Si0.75Ge0.25/Si0.125Ge0.875 on Si0.3125Ge0.6875(001)
functional: ML-HSE06 + SOC
predicted energy gap of Si0.75Ge0.25: 0.74 eV

Cd0.0625Mg0.9375S/GaAs on a (001) GaP substrate
functional: ML-HSE06 + SOC
predicted energy gap of Cd0.0625Mg0.9375S: 3.96 eV

InAs/MgSe0.6875Te0.3125 on a (001) GaSb substrate
functional: ML-HSE06 + SOC
predicted energy gap of InAs: 0.281 eV

In0.4375Ga0.5625As/In0.375Ga0.625As on InAs(110)
functional: ML-HSE06 + SOC
predicted energy gap of In0.4375Ga0.5625As: 0.244 eV

GaAs/GaAs0.5P0.25Sb0.25 on a (001) AlP0.625Sb0.375 substrate
functional: ML-HSE06 + SOC
predicted energy gap of GaAs: 1.11 eV

InP0.75Sb0.25/In0.1875Ga0.8125Sb on a (001) GaSb substrate
functional: ML-HSE06 + SOC
predicted energy gap of InP0.75Sb0.25: 0.549 eV

Zn0.3125Cd0.5Mg0.1875Se/In0.375Ga0.625As0.9375P0.0625 on a (110) GaAs substrate
functional: ML-HSE06 + SOC
predicted energy gap of Zn0.3125Cd0.5Mg0.1875Se: 1.90 eV

In0.75Ga0.25P/In0.75Al0.25As0.0625P0.9375 on a (110) InP substrate
functional: ML-HSE06 + SOC
predicted energy gap of In0.75Ga0.25P: 1.27 eV